Estimates only: a machine-learned model predicted what each named method would give, and no value below is a calculation or measurement. Some random noise has been added.

Entry for a pair of adjacent defects in α-quartz SiO2 comprising C substituting for O and one Ge atom in place of a host Si atom (remark: all defects neutral): estimated HSE06 binding energy = 0.33 eV.
The estimated r2SCAN functional places the relaxed work of separation for a layer of Ag(111) on a substrate of NiSi2(111) (fluorite structure) with 4.0 Mg atoms per square nanometre sandwiched between them (remark: not checked against measurements) at about 1.1 J/m².
Estimated HSE06 complex binding energy (sum of the two neutral formation energies minus that of the neutral pair) for the first-neighbour pair formed by W occupying one Al site and the Fe interstitial in zinc-blende AlAs: 1.9 eV.
In this work, the segregation energy (minimum dopant energy over interface sites minus its energy within the semiconductor) for one Nb atom in an interstitial position at the interface that Si(001) forms with amorphous Al2Mg2O5 (remark: an idealized interface; a learned potential made the glass) at the estimated r2SCAN level is -0.09 eV.
